A machine-learned model estimated all of the following values to approximate the stated functional; they are not calculations or measurements. Some random noise has been added.

Density functional theory with ML-estimated HSE06 hybrid DFT puts the binding energy (positive if they attract) (between neutral defects) for interstitial B next to interstitial Sc in 4H-SiC (P63mc) at 2.0 eV.
The short answer is that the ML-estimated HSE06 hybrid DFT association energy (positive if bound) for neutral defects for In at the Si position adjacent to W at the Ge position in zinc-blende Si0.5Ge0.5 (atomically ordered alloy) is 0.5 eV.
Property: segregation energy (dopant energy at the best interface site minus that inside the semiconductor); system: the F interstitial at the interface of Sc2O3 on Si3Ge(001) (remark: an idealized interface; a learned potential made the glass); ML-estimated r2SCAN meta-GGA value: -2.1 eV.
The predicted relaxed separation work (lower of the values for leaving the impurity on the film or on the substrate) for N-ended Ti3AlN(001) covered first with 2.4 Cl atoms per square nanometre and then with Al(111) (remark: this method has passed no lab check, and failed one on pairs that react), using ML-estimated r2SCAN+rVV10, is about 0.85 J/m^2.
In ML-estimated r2SCAN meta-GGA, the interface segregation energy (lowest-energy interface site minus semiconductor bulk site) associated with a single Ge atom replacing Si at the boundary between Si(001) and a film of Y2Au (remark: an idealized interface) is about 0.01 eV.
If you need the Eb (positive means attraction) for neutral pair from neutral constituents for a nickel–gold defect pair (Ni_Ge–Au_i) in zinc-blende Si0.5Ge0.5 (ordered arrangement of the alloy atoms), ML-estimated HSE06 hybrid DFT gives about 1.8 eV.
This section concerns a N atom occupying an O lattice site complexed with a B interstitial in ceria (CeO2), whose binding energy (positive if bound) for neutral pair from neutral constituents in ML-estimated HSE06 hybrid DFT is 2.8 eV.
System: a Te–Pd defect pair ($\mathrm{Te_{O}}$–$\mathrm{Pd_{i}}$) in alpha-aluminum(III) oxide; functional: ML-estimated HSE06 hybrid DFT; complex binding energy for neutral pair from neutral constituents (> 0 is attractive): about 0.9 eV.
For a vacancy whose nearest neighbours include one Si and one Be in α-germanium, the overall cluster binding energy (all species neutral, positive when more stable than the fully separated parts) expected from ML-estimated HSE06 hybrid DFT is about 1.2 eV.
Going by ML-estimated r2SCAN meta-GGA, the bulk-to-interface transfer energy (dopant energy at the best interface site minus that in the semiconductor) for one N atom in an interstitial position at the TiAl2/Si(001) interface (remark: an idealized interface) should be -3.02 eV.
The value we adopt for the ML-estimated HSE06 hybrid DFT association energy (positive means attraction) for neutral pair from neutral constituents of the antimony vacancy complexed with a phosphorus-on-antimony substitution in gallium(III) antimonide-I is about 0.3 eV.
The ML-estimated HSE06 hybrid DFT value of the binding energy (positive if they attract) (between neutral defects) for B in an interstitial position complexed with Nb in an interstitial position in antiferrodistortive TiSrO3 is -0.2 eV.
Our ML-estimated r2SCAN meta-GGA estimate of the bulk-to-interface segregation energy for interstitial Mn where Pt2Sn3 meets Si(110) (remark: an idealized interface) is about -1.17 eV.
Modelling an overlayer of TiN(001) on NiGe(210) with N at a dose of 5.0e14 cm^-2 at the buried interface (remark: this method has passed no lab check, and failed one on pairs that react) with ML-estimated r2SCAN+rVV10, one finds that the relaxed film-substrate work of separation is 1.91 J/m^2.
ML-estimated HSE06 hybrid DFT puts the complex binding energy (neutral pair from neutral constituents, positive if bound) for a complex of a substitutional Sb impurity at the B site and the Cl interstitial in hexagonal boron nitride at 3.86 eV.
